Surrogate-model predictions

With ML-estimated HSE06, we obtain for Ag replacing a Ge atom next to substitutional S on the Si sublattice in zinc-blende SiGe in F-43m (an ordered alloy) (remark: shallow levels aren't counted) a ε(0/-1) − E_V of 0.87 eV. Calculations on C on O's site next to Nb on Hf's site in ferroelectric orthorhombic HfO2 with estimated HSE06 yield a fixed-charge binding energy (q = -3) of 0.06 eV. Calculations on the P_O-O_i pair in α-Al2O3 with estimated HSE06 (remark: shallow levels aren't counted) yield a thermodynamic 0/-1 level above the valence band of 3.82 eV. With ML-HSE06, we obtain for a complex of substitutional In on the Si site and one Si atom in place of a host C atom at nearest-neighbour separation in 4H-SiC in P63mc a binding energy (positive if they attract) (In_Si(0) + Si_C(+1) → In_Si–Si_C(+1)) of 1.17 eV. Calculations on a nearest-neighbor pair of W at a Sr site and substitutional C on the O sublattice in tetragonal SrTiO3 with ML-predicted HSE06 yield a binding energy of the pair in charge state +4 of 1.4 eV. With surrogate HSE06, we obtain for a nearest-neighbor pair of a V_B vacancy and substitutional Hf on the B sublattice in bulk hexagonal BN an energy lowering upon pairing, Hf_B(+1) + v_B(0) → Hf_B–v_B(+1) of 3.23 eV. With ML-estimated HSE06, we obtain for migration of interstitial Sr in WS2 in P63/mmc (bulk 2H, charge +2) a migration barrier of 1.43 eV. With ML-estimated HSE06, we obtain for Ni on Si's site next to interstitial Ni in HfSiO4 in I41/amd a binding energy (positive if they attract) (between neutral defects) of 3.79 eV. Calculations on the As_In-F_i pair in zinc-blende InP in F-43m with ML-HSE06 (remark: shallow levels aren't counted) yield a position of the +1/0 level above the VBM of 1.02 eV. With surrogate HSE06, we obtain for the Ge_C-Cr_i complex in diamond a binding energy (positive if they attract) (Ge_C(0) + Cr_i(0) → Ge_C–Cr_i(0)) of 0.86 eV. With ML-HSE06, we obtain for the nearest-neighbour pair of the Au-on-Si substitution and the Ca_Si substitutional defect in silicon a fixed-charge binding energy for Au_Si(0) + Ca_Si(-1) → Au_Si–Ca_Si(-1) of 1.99 eV. With ML-predicted HSE06, we obtain for the P_O substitutional defect as a nearest neighbour of Be at an interstitial site in Hf0.5Zr0.5O2 in hafnia's polar orthorhombic form, with Hf and Zr in alternate (001) planes a binding energy (positive if they attract) (between neutral defects) of 2.24 eV. With ML-predicted HSE06, we obtain for a nearest-neighbor pair of a C atom at an interstitial site and Lu on the Zr site in monoclinic ZrO2 a binding energy (positive if they attract) (Lu_Zr(-1) + C_i(+4) → Lu_Zr–C_i(+3)) of 1.15 eV. Calculations on C on interstitial sites carrying total charge 0 in GeO2 in P42/mnm (rutile) with ML-estimated r2SCAN yield a migration enthalpy of 1.79 eV. Calculations on He migration by the interstitial mechanism in Ga2O3 in C2/m (β-phase, charge 0) with ML-r2SCAN yield a migration enthalpy of 0.55 eV. With ML-HSE06, we obtain for Lu on Ga's site next to Zn on Ga's site in wurtzite GaN a complex binding energy for total charge -1 of 0.05 eV. Calculations on Mo on the Ga sublattice with a single Mo atom replacing Ga as its nearest neighbour in zinc-blende GaAs with ML-predicted HSE06 (remark: shallow levels aren't counted) yield a +2/+1 level, VBM-referenced of 0.4 eV. Calculations on the Ba_In-Cu_i complex in bixbyite In2O3 with ML-HSE06 (remark: shallow levels aren't counted) yield a E(+1/0) − E_VBM of 1.82 eV. Calculations on Fe substituting for Zn paired with a Re atom occupying a Zn site in wurtzite ZnO with ML-predicted HSE06 yield a binding energy (positive if they attract) (Fe_Zn(0) + Re_Zn(+2) → Fe_Zn–Re_Zn(+2)) of 0.22 eV. Calculations on As on the Ga site paired with substitutional Si on the P sublattice in zinc-blende GaP with ML-estimated HSE06 yield a binding energy associated with As_Ga(+1) + Si_P(-1) → As_Ga–Si_P(0) of 0.88 eV. Calculations on a complex of beryllium substituting for aluminum and gallium on the arsenic site in zinc-blende AlAs with estimated HSE06 yield a binding energy of the neutral pair of 1.04 eV. Calculations on the nearest-neighbour pair of the Ga_La substitutional defect and a single Be atom replacing La in rhombohedral LaAlO3 in R-3c with surrogate HSE06 yield a binding energy of the 0 complex of 0.46 eV. Calculations on one Ti atom in place of a host Al atom and an extra H atom between lattice sites on neighbouring sites in wurtzite AlN with surrogate HSE06 yield an energy gain upon Ti_Al(0) + H_i(-1) → Ti_Al–H_i(-1) of 0.64 eV. With ML-HSE06, we obtain for C at an interstitial site directly beside a single K interstitial in β-Si3N4 (remark: shallow levels aren't counted) a ε(0/-1) above the valence band maximum of 3.1 eV.